Estimated by a model fitted to DFT

The Re-on-Ge substitution with S on the Si sublattice as its nearest neighbour in SiGe, ordered as zinc blende (the real alloy is random) was studied in ML-HSE06 (remark: shallow levels aren't counted), where its transition level below conduction band (+2/+1) equals 0.8 eV. Ag on the Zn site next to interstitial Cr in wurtzite ZnO (space group P63mc) was studied in ML-predicted HSE06 (remark: shallow levels aren't counted), where its CBM-referenced depth of ε(+3/+2) equals 2.5 eV. Within ML-predicted HSE06, a complex of Pd in place of one Si atom and a N_i interstitial in diamond cubic Si (space group Fd-3m) (remark: shallow levels aren't counted) is found to have a transition level below conduction band (0/-1) of 0.39 eV. Within ML-estimated HSE06, the nearest-neighbour pair of Sr occupying one Hf site and Br substituting for O in baddeleyite-type HfO2 (remark: shallow levels aren't counted) is found to have a transition level below conduction band (-2/-3) of 0.17 eV. Al on Ca's site next to O on F's site in cubic CaF2 was studied in ML-predicted HSE06 (remark: shallow levels aren't counted), where its transition level below conduction band (+1/0) equals 6.13 eV.